To the reader: each result here is what a machine-learned model estimates the named functional would give, not a calculation or measurement. Some random noise has been added.

For a system consisting of substitutional Bi on the Si site at the buried interface of La5Si3-covered SiGe(001) (remark: an idealized interface), the ML-estimated r2SCAN interfacial dopant segregation energy is about -1.7 eV.
The ML-estimated r2SCAN functional places the work of adhesion (energy per area to part the interface into relaxed surfaces, leaving the impurity where the energy is lower) for the CoAl(110)-on-Hf-ended HfB2(0001) (aluminium diboride structure) interface carrying a sheet density of 7.1e14 H atoms per cm² (remark: not checked against measurements) at about 2.9 J/m2.
If you need the neutral-state binding energy for one Pt atom in place of a host Ge atom as a nearest neighbour of a substitutional Si atom in germanium, ML-estimated HSE06 gives 0.44 eV.
Going by ML-estimated HSE06, the binding energy (cost of moving the two defects far apart, all species neutral) for SiGe, ordered as zinc blende (the real alloy is random) with the Al-on-Ge substitution sitting right next to N at a site normally held by Ge should be about 1.30 eV.
For the F_i defect at the interface of amorphous Ho0.7Si0.3O1.41N0.16 on Ge(001) (remark: an idealized interface; a learned potential made the glass), ML-estimated r2SCAN gives the segregation energy per dopant atom as about -2.0 eV.
This section concerns N on the Si sublattice sitting between the Ca film and the Si(110) surface (remark: an idealized interface), whose segregation energy (final minus initial energy as the dopant leaves the semiconductor interior for the best interface site) in ML-estimated r2SCAN is about -2.0 eV.
For the trapping energy (energy released when the neutral cluster binds one more neutral interstitial) of the defect in silicon made by adding an extra Zr atom between lattice sites to a vacancy whose nearest neighbours include three Se, ML-estimated HSE06 yields 2.5 eV.
Result for substitutional C on the Si site at the junction of IrGa and Si(110) (remark: an idealized interface), ML-estimated r2SCAN level, bulk-to-interface segregation energy: about -0.3 eV.
